# Approximate values from a learned model

We ran ML-r2SCAN+rVV10 on PtOS (P4/nmm) (temperature: 300) and found that its mean lattice thermal conductivity with one isotope of each element at 300 K by the Boltzmann equation in r2SCAN is 80 W/(m K). When K4Sr8SbP3O4 (No. 1) is calculated with ML-r2SCAN+rVV10, the shear modulus is 22.8 GPa. When the HfCo2–GaP(110) interface is calculated with ML-r²SCAN, the interface energy is 0.66 J/m². When Pt and Zn on each other's sites in Pt6Zn5 (P21/m) (charge: 0) is calculated with ML-r²SCAN, the energy to exchange two nearby atoms is 0.63 eV. We ran ML-r²SCAN on non-crystalline tantalum lanthanum hafnium bismuth oxide (Ta0.81La0.09Hf0.07Bi0.03O2.345) (remark: a learned potential made the glass) and found that its static dielectric constant is 19.5. We ran ML-r2SCAN with HSE06 band edges on a Sc atom occupying a Hf lattice site (Sc_{Hf}) in HfSnSi2O7 (No. 5) (remark: further charges may be stable) and found that its transition level above valence band (0/-1) is 1.01 eV. We ran ML-r2SCAN+rVV10 on non-crystalline Ge-In-Ga-C (26 at.% In, 16 at.% Ga and 12 at.% C, balance Ge) (remark: a learned potential made the glass) and found that its formation energy is 0.13 eV/atom. We ran ML-r2SCAN+rVV10 on Y3SbSe (No. 155) and found that its estimated band gap is 0.00 eV.